formula & functional & remark & electron injection barrier [eV] \\
\hline
monolayer phosphorene on Al(111) & ML-r²SCAN+rVV10 with HSE06 band edges & this method failed a lab check & 0.4 \\